Estimates for ideal, clean interfaces

[ML-estimated r2SCAN+rVV10] P63mc CuI(11-20) on P21/m TiS3(001): work of separation per unit area = 0.2 J m⁻²
[ML-estimated r2SCAN+rVV10] CuAu(101)/Mo2B(101) interface (remark: this method has passed no lab check, and failed one on pairs that react): interface separation energy = 3.4 J m⁻²
[ML-estimated r2SCAN+rVV10] Cd(0001) on top of AgLaOS(001) (remark: this method failed a lab check: work of separation): work of separation per unit area = 1.4 J m⁻²
[ML-estimated r2SCAN+rVV10] Co(0001)/Ti-terminated Ti3SiC2(0001) interface (remark: this method has passed no lab check, and failed one on pairs that react): interface separation energy = 4.9 J m⁻²
[ML-estimated r2SCAN+rVV10] Fm-3m Ca(110) on P63/mmc K3Bi(10-10) (remark: this method failed a lab check: work of separation): work of separation per unit area = 0.6 J m⁻²
[ML-estimated r2SCAN+rVV10] BiInO3(010) on top of Rb2Te(110): work of separation per unit area = 0.8 J m⁻²
[ML-estimated r2SCAN+rVV10] P-6m2 NbN(10-12) on Pm-3m SrZrO3(100) (remark: this method failed a lab check: work of separation): work of separation per unit area = 3.1 J m⁻²
[ML-estimated r2SCAN+rVV10] IrO2(101) on top of Ta2AlC(0001): work of separation per unit area = 5.9 J m⁻²
[ML-estimated r2SCAN+rVV10] MnAl(001) on top of Pb2ZrTiO6(110) [perovskite (100)] (remark: this method failed a lab check: work of separation): work of separation per unit area = 2 J m⁻²
[ML-estimated r2SCAN+rVV10] Li(110)/PbO(001) interface (remark: this method failed a lab check: a work of adhesion's change between two substrates): interface separation energy = 0.5 J m⁻²
[ML-estimated r2SCAN+rVV10] LaMg3(110) on top of YIr2(110): work of separation per unit area = 3.4 J m⁻²
[ML-estimated r2SCAN+rVV10] Co2Al9(001) on top of Ho(0001): work of separation per unit area = 3.1 J m⁻²
[ML-estimated r2SCAN+rVV10] TmAu(100) on top of monoclinic HfZrO4(001) [ferroelectric hafnia (100)] (remark: this method failed a lab check: work of separation): work of separation per unit area = 2.7 J m⁻²
[ML-estimated r2SCAN+rVV10] NaTmS2(10-14) on top of LiC(011): work of separation per unit area = 0.5 J m⁻²
[ML-estimated r2SCAN+rVV10] TiN(100) on top of K2SnCl6(111) (remark: this method failed a lab check: work of separation): work of separation per unit area = 0.6 J m⁻²
[ML-estimated r2SCAN+rVV10] hexagonal C(0001) on top of NbIr(100): work of separation per unit area = 1.7 J m⁻²
[ML-estimated r2SCAN+rVV10] BaCu2O2(001) on top of BiOF(001): work of separation per unit area = 0.7 J m⁻²
[ML-estimated r2SCAN+rVV10] Pmmn Cu3Al(001) on P63/mmc La(0001): work of separation per unit area = 2.6 J m⁻²
[ML-estimated r2SCAN+rVV10] RuAl(110) on Sr2TiO4(001) (K2NiF4 structure) (remark: this method failed a lab check: a work of adhesion's change between two substrates): interface separation energy = 1 J m⁻²
[ML-estimated r2SCAN+rVV10] TiGe2(010) on top of KF(100) (remark: this method failed a lab check: work of separation): work of separation per unit area = 0.3 J m⁻²
[ML-estimated r2SCAN+rVV10] Fd-3m YRh2(110) on P42/nmc ZrO2(001) (remark: this method failed a lab check: work of separation): work of separation per unit area = 2 J m⁻²
[ML-estimated r2SCAN+rVV10] NiMnSb(111) on top of K3P(10-10) (remark: this method failed a lab check: work of separation): work of separation per unit area = 0.9 J m⁻²
[ML-estimated r2SCAN+rVV10] Pm-3m LuPd(111) on P63/mmc Hf(0001): work of separation per unit area = 3.3 J m⁻²
[ML-estimated r2SCAN+rVV10] Ca4As2O(001) on top of Ca4Bi2O(001): work of separation per unit area = 1.2 J m⁻²
[ML-estimated r2SCAN+rVV10] ScB2(0001) on top of Pt(111): work of separation per unit area = 5.6 J m⁻²
[ML-estimated r2SCAN+rVV10] LaRu2(100) on top of LiPd(10-10): work of separation per unit area = 3.1 J m⁻²
[ML-estimated r2SCAN+rVV10] BaNb4O6(100) on top of tetragonal GeO2(100) (remark: this method failed a lab check: work of separation): work of separation per unit area = 2.1 J m⁻²
[ML-estimated r2SCAN+rVV10] Pm-3n Mo3Ga(100) on P63/mmc NiAs(10-10): work of separation per unit area = 3.3 J m⁻²
[ML-estimated r2SCAN+rVV10] Bi(0001)/polar orthorhombic hafnia-structured ZrO2(100) interface (remark: this method failed a lab check: a work of adhesion's change between two substrates): interface separation energy = 0.4 J m⁻²
[ML-estimated r2SCAN+rVV10] MgB2(10-10) on top of SrZn2P2(0001) (remark: this method failed a lab check: work of separation): work of separation per unit area = 1.9 J m⁻²
[ML-estimated r2SCAN+rVV10] TiO2(101) [I4_1/amd] on top of Cs2O(0001): work of separation per unit area = 0.4 J m⁻²
[ML-estimated r2SCAN+rVV10] LaTe(100) on top of AgInO2(01-12) (remark: this method failed a lab check: work of separation): work of separation per unit area = 2 J m⁻²